Estimates, from a fitted model

ML-estimated atomic volume [Å³]:
TaMo₈ | 15.74
SrCs₂F₄ | 23.3
Sr₆Na₂Cr₂As₈O | 25.1
SnPH₄Si₅NO₃ | 15.43
Na3WO3F3 | 13.30
BiH₅Ge₅NClO₂ | 15.81
LiH₄AuBr₄O₂ | 18.19
SiNiTe | 18.18